Machine-learning estimates for materials that may not exist (not first-principles results).

| crystal | symmetry | method | electron effective mass [m_0] |
|---|---|---|---|
| C44H24N4 | P-1 | ML-r2SCAN+rVV10 | 2.8 |
| AcBi₃S₆ | P2₁/m, no. 11 | ML-r2SCAN+rVV10 | 0.60 |
| KNaScAgCl₆ | R3, no. 146 | ML-r2SCAN+rVV10 | 8.6 |
| Zn₅Cu₂Bi₂O₁₂ | Pca2₁, no. 29 | ML-r²SCAN | 0.37 |
| CdGa₂SnN₄ | I4̄, no. 82 | ML-r²SCAN | 0.106 |
| In₂AgTe₈As₅ | Cc, no. 9 | ML-r2SCAN+rVV10 | 0.48 |
| WBrCl₃ | P1̄, no. 2 | ML-r2SCAN+U+rVV10 | 5.9 |
| Cs₄Nd₃BiS₈ | P2₁/c, no. 14 | ML-r2SCAN+rVV10 | 0.66 |
| Ba₂NiTeO₆ | C2/m, no. 12 | ML-r²SCAN | 0.51 |
| CaCr₂F₆ | R3̄, no. 148 | ML-r2SCAN+U | 6.8 |
| Co₂TeO₆ | P3̄1m, no. 162 | ML-r2SCAN+U+rVV10 | 1.10 |
| Cs₂MnMoF₁₀ | P2₁/c, no. 14 | ML-r2SCAN+U+rVV10 | 23.3 |
| Rb₃ScO₃ | C2/m, no. 12 | ML-r²SCAN | 0.51 |
| Sr2Zn7F18 | P-1 | ML-r²SCAN | 0.50 |
| C₁₁H₈Cl₂N₂OZn | C2/c, no. 15 | ML-r2SCAN+rVV10 | 6.5 |
| Mg2As2O7 | P21/c | ML-r²SCAN | 0.45 |
| LiFeUBr₆ | P3̄1c, no. 163 | ML-r2SCAN+U | 12.9 |
| NaMg₄As₃ | R3̄m, no. 166 | ML-r2SCAN+rVV10 | 0.29 |
| Pb₂ScSbO₆ | Pbcn, no. 60 | ML-HSE06 with spin-orbit coupling where it matters, over all directions | 0.43 |
| Rb₃NaCdCl₆ | R3̄c, no. 167 | ML-r2SCAN+U+rVV10 | 0.49 |
| Pb2NiF8 | C2/m | ML-r²SCAN | 1.37 |
| Ba₂Ir₂O₅ | Pna2₁, no. 33 | ML-r²SCAN | 3.1 |
| K₃Rb₄NaMg₂Cl₁₂ | P2/c, no. 13 | ML-r2SCAN+rVV10 | 0.45 |
| C4H5AgN4O3 | P1 | ML-r2SCAN+rVV10 | 4.5 |